Compound, Space group, Theory, Remark, Result
monolayer gallium telluride contacted by silver (110), -, ML-r²SCAN+rVV10, -, rigid work of separation 0.6 J/m2
Nb3Se2(0001) surface, "P-3m1, trigonal", ML-r2SCAN meta-GGA, -, WF 5.0 eV
SrRh2O4, "Pmmn, orthorhombic", ML-r2SCAN meta-GGA, -, static εr 10
TaV2 on germanium (111), -, ML-r²SCAN with HSE06 band edges, this method failed a lab check, Schottky barrier Φn 0.6 eV